Be3W on amorphous HfO2 with 2 O/nm² between them / ML-r2SCAN (remark: a learned potential made the glass; this method failed a lab check) / effective work function: 3.78 eV
Pd₃Bi/a-Al₂O₃ interface / ML-r2SCAN (remark: a learned potential made the glass; this method failed a lab check) / effective work function: 4.52 eV
crystalline TaTiC₂/a-Al₂O₃ interface / ML-r2SCAN (remark: a learned potential made the glass; this method failed a lab check) / effective work function: 3.95 eV
V₃Sc/a-HfSiO₄ interface, interfacial oxygen 2 nm⁻² / ML-r2SCAN (remark: a learned potential made the glass; this method failed a lab check) / effective work function: 3.83 eV